Estimated by a model fitted to DFT

{"compound": "PrPt2 (110) [Fd-3m] on top of B6O (01-12) [R-3m]", "method": "ML-estimated r2SCAN+rVV10", "remark": "this method failed a lab check: work of separation", "work of separation W_sep [J/m2]": 3.1}
{"compound": "NbP (001) [I4_1md] on top of NiAs (10-11) [P6_3/mmc]", "method": "ML-estimated r2SCAN+rVV10", "work of separation W_sep [J/m2]": 3.7}
{"compound": "Cr5B3 (101) [I4/mcm] on top of Cu (100) [Fm-3m]", "method": "ML-estimated r2SCAN+rVV10", "work of separation W_sep [J/m2]": 4}
{"compound": "K (111) [Im-3m] on top of TiTc (100) [Pm-3m]", "method": "ML-estimated r2SCAN+rVV10", "work of separation W_sep [J/m2]": 1.1}
{"compound": "Pm-3m SrTiO3(100) on R-3m LaCuO2(01-12)", "method": "ML-estimated r2SCAN+rVV10", "work of separation W_sep [J/m2]": 1.6}
{"compound": "Fm-3m TaN(100) on Fm-3m LaMg3(110)", "method": "ML-estimated r2SCAN+rVV10", "work of separation W_sep [J/m2]": 2.1}
{"compound": "R-3m LiCoO2(0001) on Fm-3m SrCl2(111)", "method": "ML-estimated r2SCAN+rVV10", "work of separation W_sep [J/m2]": 0.3}
{"compound": "Au (001) on LiTaO3 (11−20)", "method": "ML-estimated r2SCAN+rVV10", "remark": "this method failed a lab check: a work of adhesion's change between two substrates", "work of separation W_sep [J/m2]": 0.7}
{"compound": "P21/c Co2Al9(001) on Fm-3m VH2(110)", "method": "ML-estimated r2SCAN+rVV10", "work of separation W_sep [J/m2]": 2.6}
{"compound": "V (110) on Al2SiO5 (101)", "method": "ML-estimated r2SCAN+rVV10", "remark": "this method failed a lab check: a work of adhesion's change between two substrates", "work of separation W_sep [J/m2]": 1.8}
{"compound": "P-3m1 Cs2PtC2(10-10) on I-42m NiSi3P4(101)", "method": "ML-estimated r2SCAN+rVV10", "work of separation W_sep [J/m2]": 0.7}
{"compound": "P4/nmm Ta2Se(001) on Pm-3n W(100)", "method": "ML-estimated r2SCAN+rVV10", "work of separation W_sep [J/m2]": 1.6}
{"compound": "BaPd (010) [Cmcm] on top of OsSi (110) [P2_13]", "method": "ML-estimated r2SCAN+rVV10", "remark": "this method failed a lab check: work of separation", "work of separation W_sep [J/m2]": 2.1}
{"compound": "HfRu (100) [Pm-3m] on top of Ag (100) [Fm-3m]", "method": "ML-estimated r2SCAN+rVV10", "work of separation W_sep [J/m2]": 3}
{"compound": "Y (0001) on S-terminated Ti2SC (0001)", "method": "ML-estimated r2SCAN+rVV10", "remark": "this method has passed no lab check, and failed one on pairs that react", "work of separation W_sep [J/m2]": 3.5}
{"compound": "TiW (110) [Fd-3m] [bcc (110)] on top of CaP (10-10) [P-62m]", "method": "ML-estimated r2SCAN+rVV10", "remark": "this method failed a lab check: work of separation", "work of separation W_sep [J/m2]": 2.7}
{"compound": "Y(0001) on Ti-ended Ti2AlN(0001) (211 MAX structure)", "method": "ML-estimated r2SCAN+rVV10", "remark": "this method has passed no lab check, and failed one on pairs that react", "work of separation W_sep [J/m2]": 3.3}
{"compound": "Au (110) [Fm-3m] on top of TiSe2 (0001) [P-3m1]", "method": "ML-estimated r2SCAN+rVV10", "work of separation W_sep [J/m2]": 0.9}
{"compound": "Ce (111) on PbWO4 (001)", "method": "ML-estimated r2SCAN+rVV10", "remark": "this method failed a lab check: a work of adhesion's change between two substrates", "work of separation W_sep [J/m2]": 1.4}
{"compound": "NbAs2 (001) [C2/m] on top of Nb3B4 (001) [Immm]", "method": "ML-estimated r2SCAN+rVV10", "work of separation W_sep [J/m2]": 4}
{"compound": "HfC (100) [Fm-3m] on top of CoSn (10-10) [P6/mmm]", "method": "ML-estimated r2SCAN+rVV10", "work of separation W_sep [J/m2]": 2.3}
{"compound": "Ti5Se4 (110) [I4/m] on top of Cu (110) [Fm-3m]", "method": "ML-estimated r2SCAN+rVV10", "work of separation W_sep [J/m2]": 1.7}
{"compound": "Re (10-11) [P6_3/mmc] on top of GaPO4 (10-10) [P3_121]", "method": "ML-estimated r2SCAN+rVV10", "remark": "this method failed a lab check: work of separation", "work of separation W_sep [J/m2]": 1.4}
{"compound": "YNi2 (111) [Fd-3m] on top of CaSb2O6 (11-20) [P-31m]", "method": "ML-estimated r2SCAN+rVV10", "remark": "this method failed a lab check: work of separation", "work of separation W_sep [J/m2]": 4.2}